single-layer WSSe (S side down)/TiN (110) interface
functional: ML-r2SCAN+rVV10
unrelaxed work of separation W$_{sep}$: 1.2 J/m2

single-layer PtTe$_2$/VSe$_2$ interface
functional: ML-r2SCAN+rVV10
unrelaxed work of separation W$_{sep}$: 0.3 J/m2

monolayer phosphorene on Al(110)
functional: ML-r2SCAN+rVV10
unrelaxed work of separation W$_{sep}$: 0.9 J/m2

single-layer BiOI/VN (100) interface
functional: ML-r2SCAN+rVV10
unrelaxed work of separation W$_{sep}$: 0.4 J/m2

monolayer BiOCl on TiSe2
functional: ML-r2SCAN+rVV10
unrelaxed work of separation W$_{sep}$: 0.2 J/m2

single-layer GaSe/NiAl (110) interface
functional: ML-r2SCAN+rVV10
unrelaxed work of separation W$_{sep}$: 0.3 J/m2

single-layer WSi$_2$N$_4$/ZrN (100) interface
functional: ML-r2SCAN+rVV10
unrelaxed work of separation W$_{sep}$: 0.6 J/m2

monolayer α-In2Se3 (tetrahedral In down) on Pd(111)
functional: ML-r2SCAN+rVV10
unrelaxed work of separation W$_{sep}$: 1.2 J/m2

single-layer h-BN/ZrTe$_2$ interface
functional: ML-r2SCAN+rVV10
unrelaxed work of separation W$_{sep}$: 0.2 J/m2

single-layer PtTe$_2$/In (101) interface
functional: ML-r2SCAN+rVV10
unrelaxed work of separation W$_{sep}$: 0.6 J/m2

single-layer BiOCl/NbS$_2$ interface
functional: ML-r2SCAN+rVV10
unrelaxed work of separation W$_{sep}$: 0.2 J/m2

single-layer Bi$_2$Te$_3$/Pb (100) interface
functional: ML-r2SCAN+rVV10
unrelaxed work of separation W$_{sep}$: 0.4 J/m2

single-layer ZrNCl/Ag (100) interface
functional: ML-r2SCAN+rVV10
unrelaxed work of separation W$_{sep}$: 0.4 J/m2

single-layer InSe/PdTe$_2$ interface
functional: ML-r2SCAN+rVV10
unrelaxed work of separation W$_{sep}$: 0.3 J/m2

single-layer MoSSe (Se side down)/Sc (0001) interface
functional: ML-r2SCAN+rVV10
unrelaxed work of separation W$_{sep}$: 2.0 J/m2

single-layer SnSe/TaC (100) interface
functional: ML-r2SCAN+rVV10
unrelaxed work of separation W$_{sep}$: 0.9 J/m2